Estimated by a model fitted to DFT

Pd(111) on NiSi(111) (MnP structure) | estimated r2SCAN+rVV10 (remark: this method has passed no lab check, and failed one on pairs that react) | reversible work per unit area to separate the interface into two free surfaces: 4.04 J/m2
Cmcm ScSi(010) on R-3m Bi4Se3(0001) | estimated r2SCAN+rVV10 | work per unit area to separate the interface into two free surfaces: 1.19 J/m2
Ir(111)/Ti₃Al(0001) interface | estimated r2SCAN+rVV10 | work per unit area to separate the interface into two free surfaces: 6.1 J/m2
PrCd(110)/CuTe(001) interface | estimated r2SCAN+rVV10 | work per unit area to separate the interface into two free surfaces: 1.34 J/m2
Pm-3m LaMg(100) on Cmcm La3TaO7(110) | estimated r2SCAN+rVV10 (remark: this method failed a lab check: work of separation) | work per unit area to separate the interface into two free surfaces: 1.42 J/m2
CoSn(0001)/PtTe(0001) interface | estimated r2SCAN+rVV10 | work per unit area to separate the interface into two free surfaces: 1.55 J/m2
Pm-3m TiTc(100) on P-3m1 SrMg2N2(0001) | estimated r2SCAN+rVV10 (remark: this method failed a lab check: work of separation) | work per unit area to separate the interface into two free surfaces: 2.16 J/m2
Ho(0001)/Rh(110) interface | estimated r2SCAN+rVV10 | work per unit area to separate the interface into two free surfaces: 5.12 J/m2
Hf(0001)/Cu₃VSe₄(110) interface | estimated r2SCAN+rVV10 (remark: this method failed a lab check: work of separation) | work per unit area to separate the interface into two free surfaces: 2.18 J/m2
Y₂C(0001)/cubic ZrO₂(111) interface | estimated r2SCAN+rVV10 (remark: this method failed a lab check: work of separation) | work per unit area to separate the interface into two free surfaces: 2.21 J/m2
R-3m LiCoO2(10-14) on Pm-3m CsPbBr3(110) | estimated r2SCAN+rVV10 | work per unit area to separate the interface into two free surfaces: 0.42 J/m2
Pm-3m CoGa(110) on Pnma Co2Si(100) | estimated r2SCAN+rVV10 | work per unit area to separate the interface into two free surfaces: 3.59 J/m2
TaRu(101)/MgSb₂O₆(001) interface | estimated r2SCAN+rVV10 (remark: this method failed a lab check: work of separation) | work per unit area to separate the interface into two free surfaces: 5.06 J/m2
P-3m1 NiTe2(0001) on Pnma SrIn2O4(001) | estimated r2SCAN+rVV10 (remark: this method failed a lab check: work of separation) | work per unit area to separate the interface into two free surfaces: 0.66 J/m2
LuRh₂(100)/HfB₂(0001) interface | estimated r2SCAN+rVV10 | work per unit area to separate the interface into two free surfaces: 4.97 J/m2
cubic TaN(100)/Cs₂P₃(111) interface | estimated r2SCAN+rVV10 (remark: this method failed a lab check: work of separation) | work per unit area to separate the interface into two free surfaces: 0.71 J/m2
Fdd2 PdF4(010) on P63mc BeO(0001)A | estimated r2SCAN+rVV10 | work per unit area to separate the interface into two free surfaces: 2.89 J/m2
c-BN(110)/ZnSb(010) interface | estimated r2SCAN+rVV10 | work per unit area to separate the interface into two free surfaces: 0.38 J/m2
Cu₃Sn(100)/Ti₅Al₂C₃(0001) interface | estimated r2SCAN+rVV10 | work per unit area to separate the interface into two free surfaces: 3.63 J/m2
Pnma BaI2(100) on Fm-3m CdO(100) | estimated r2SCAN+rVV10 | work per unit area to separate the interface into two free surfaces: 0.28 J/m2
NbB(111)/Ti₂O(101̄0) interface | estimated r2SCAN+rVV10 | work per unit area to separate the interface into two free surfaces: 4.91 J/m2
NbSi₂(101̄0)/K₂PtCl₆(100) interface | estimated r2SCAN+rVV10 (remark: this method failed a lab check: work of separation) | work per unit area to separate the interface into two free surfaces: 1.39 J/m2
NiSi₂(110)/Ti₂GaC(0001) interface | estimated r2SCAN+rVV10 | work per unit area to separate the interface into two free surfaces: 4.38 J/m2
Bi(0001)/K₂PtCl₆(111) interface | estimated r2SCAN+rVV10 (remark: this method failed a lab check: work of separation) | work per unit area to separate the interface into two free surfaces: 0.32 J/m2